Approximate values from a learned model for possibly hypothetical materials (not simulated directly).

We ran ML-DFT (r2SCAN) on ScZrPd14 (P4/mmm) and found that its predicted band gap is 0.00 eV. When CaNi6RhN2 (Fm-3m) is calculated with ML-DFT (r2SCAN), the predicted band gap is 0.00 eV. We ran ML-r2SCAN+U on CrSi2O5 (C2/m) and found that its predicted band gap is 2.58 eV. When Ag10Hg3In3 (P-3m1) is calculated with ML-DFT (r2SCAN), the predicted band gap is 0.00 eV. We ran ML-DFT (r2SCAN) on Ti2Co3In (P-3m1) and found that its predicted band gap is 0.00 eV. When KEu2Sb2Br11 (P2/c) is calculated with ML-r2SCAN+rVV10, the predicted band gap is 0.38 eV. When Sr2Cu2In (Immm) is calculated with ML-DFT (r2SCAN), the predicted band gap is 0.00 eV. When LaTa10Nb12PdRh3 (Fm-3m) is calculated with ML-DFT (r2SCAN), the predicted band gap is 0.00 eV. When GeNbVSn (F-43m) is calculated with ML-DFT (r2SCAN), the predicted band gap is 0.00 eV. We ran ML-r2SCAN+rVV10 on Cs3SiSn2Ge6P9 (P21/m) and found that its predicted band gap is 1.29 eV. When Sr3Pd4Si4 (I4/mmm) is calculated with ML-DFT (r2SCAN), the predicted band gap is 0.00 eV. When Ta2IrAu2 (Cmmm) is calculated with ML-DFT (r2SCAN), the predicted band gap is 0.00 eV.